Surrogate-model predictions

We ran surrogate r2SCAN+rVV10 on a monoclinic CuAl(11-2)/tetragonal PrOI(001) junction (remark: this method failed a lab check: work of separation) and found that its work of separation per unit area is 0.32 J/m2.
When an orthorhombic NiSi(001)/hexagonal LaCu$_{2}$(10-11) junction is calculated with surrogate r2SCAN+rVV10, the work of separation per unit area is 3 J/m2.
When a NaCl-type ThGe(100)/hexagonal Ru(10-10) junction is calculated with surrogate r2SCAN+rVV10, the work of separation per unit area is 3.95 J/m2.
When a face-centered cubic Ni(100)/hexagonal SrCuAs(10-10) junction is calculated with surrogate r2SCAN+rVV10 (remark: this method failed a lab check: work of separation), the work of separation per unit area is 1.77 J/m2.
We ran surrogate r2SCAN+rVV10 on SrF$_{2}$(110) (fluorite type) with a Pd(001) overlayer (remark: this method failed a lab check: a work of adhesion's change between two substrates) and found that its interface separation energy is 0.64 J/m2.
When a tetragonal Ga$_{2}$AsP(100) [zincblende (110)]/cubic CdTe(110) junction is calculated with surrogate r2SCAN+rVV10, the work of separation per unit area is 0.4 J/m2.
We ran surrogate r2SCAN+rVV10 on Ta$_{2}$C(0001) (anti-CdI2 type) with a K(110) overlayer (remark: this method has passed no lab check, and failed one on pairs that react) and found that its interface separation energy is 1.01 J/m2.
We ran surrogate r2SCAN+rVV10 on a hexagonal WB$_{2}$(0001)/monoclinic CaGa$_{4}$O$_{7}$(20-1) junction (remark: this method failed a lab check: work of separation) and found that its work of separation per unit area is 1.97 J/m2.
When a tetragonal TiAl(110)/perovskite CaSnO$_{3}$(001) junction is calculated with surrogate r2SCAN+rVV10 (remark: this method failed a lab check: work of separation), the work of separation per unit area is 3.09 J/m2.
We ran surrogate r2SCAN+rVV10 on a perovskite GdScO$_{3}$(100)/rhombohedral AgScO$_{2}$(0001) junction and found that its work of separation per unit area is 0.99 J/m2.
We ran surrogate r2SCAN+rVV10 on an orthorhombic BaAg$_{2}$(011)/hexagonal NbN(10-10) junction and found that its work of separation per unit area is 1.53 J/m2.
When a scheelite-type SrZnF$_{4}$(112)/cubic CaF$_{2}$(111) junction is calculated with surrogate r2SCAN+rVV10, the work of separation per unit area is 1.09 J/m2.
When NaF(001) (rock salt type) with a CuPd(110) overlayer is calculated with surrogate r2SCAN+rVV10 (remark: this method failed a lab check: a work of adhesion's change between two substrates), the interface separation energy is 0.48 J/m2.
When CaF$_{2}$(111) (fluorite type) with a Pd(111) overlayer is calculated with surrogate r2SCAN+rVV10 (remark: this method failed a lab check: a work of adhesion's change between two substrates), the interface separation energy is 0.57 J/m2.
When P63/mmc Ti2GaN(0001) on I4/mcm CuAl2(101) is calculated with surrogate r2SCAN+rVV10, the work of separation per unit area is 3.92 J/m2.
When a rhombohedral RbIO$_{3}$(11-20)/monoclinic LaTaO$_{4}$(100) junction is calculated with surrogate r2SCAN+rVV10, the work of separation per unit area is 0.78 J/m2.
When an orthorhombic VB(001)/hexagonal YGa$_{2}$(10-11) junction is calculated with surrogate r2SCAN+rVV10, the work of separation per unit area is 3.52 J/m2.
We ran surrogate r2SCAN+rVV10 on Fm-3m PtSn2(111) on Pm-3m TiIr3(100) and found that its work of separation per unit area is 2.91 J/m2.
We ran surrogate r2SCAN+rVV10 on a C15 LuIr$_{2}$(110)/monoclinic Cu$_{2}$SnS$_{3}$(010) junction (remark: this method failed a lab check: work of separation) and found that its work of separation per unit area is 2.96 J/m2.
When a cubic ScSb(100)/orthorhombic BaB$_{2}$Se$_{6}$(001) junction is calculated with surrogate r2SCAN+rVV10 (remark: this method failed a lab check: work of separation), the work of separation per unit area is 0.28 J/m2.
When a cubic CsPbBr$_{3}$(110)/orthorhombic Sb$_{2}$Se$_{3}$(100) junction is calculated with surrogate r2SCAN+rVV10, the work of separation per unit area is 0.22 J/m2.
When an orthorhombic Ir$_{2}$Si(001)/hexagonal K$_{3}$Sb(0001) junction is calculated with surrogate r2SCAN+rVV10 (remark: this method failed a lab check: work of separation), the work of separation per unit area is 1.23 J/m2.
When P63/mmc Os(0001) on Cmcm TaB(111) is calculated with surrogate r2SCAN+rVV10, the work of separation per unit area is 5.55 J/m2.
We ran surrogate r2SCAN+rVV10 on P6/mmm ZrB2(10-11) on I-42d SiO2(100) (remark: this method failed a lab check: work of separation) and found that its work of separation per unit area is 2.38 J/m2.
We ran surrogate r2SCAN+rVV10 on P6/mmm NbB2(10-11) on Fm-3m MgO(100) (remark: this method failed a lab check: work of separation) and found that its work of separation per unit area is 0.86 J/m2.
When Pnma PtSi(011) on Pnma TaVO5(100) is calculated with surrogate r2SCAN+rVV10 (remark: this method failed a lab check: work of separation), the work of separation per unit area is 1.06 J/m2.
We ran surrogate r2SCAN+rVV10 on a cubic LaPb$_{3}$(100)/tetragonal CaMoO$_{4}$(101) junction (remark: this method failed a lab check: work of separation) and found that its work of separation per unit area is 0.95 J/m2.
We ran surrogate r2SCAN+rVV10 on a trigonal Zr$_{5}$Te$_{6}$(10-11)/tetragonal AgAlSe$_{2}$(101) junction (remark: this method failed a lab check: work of separation) and found that its work of separation per unit area is 0.54 J/m2.
When a cubic Fe$_{3}$O$_{4}$(111)/rhombohedral InF$_{3}$(01-12) junction is calculated with surrogate r2SCAN+rVV10 (remark: this method failed a lab check: work of separation), the work of separation per unit area is 1.32 J/m2.
We ran surrogate r2SCAN+rVV10 on an orthorhombic Cs$_{2}$P$_{3}$(001)/orthorhombic GeSe(100) junction and found that its work of separation per unit area is 0.22 J/m2.
When a bcc V(100)/stannite Ag$_{2}$ZnSnS$_{4}$(001) junction is calculated with surrogate r2SCAN+rVV10 (remark: this method failed a lab check: work of separation), the work of separation per unit area is 3.74 J/m2.
When a P-AuBr(001)/layered antiperovskite Na$_{4}$OI$_{2}$(001) junction is calculated with surrogate r2SCAN+rVV10, the work of separation per unit area is 0.18 J/m2.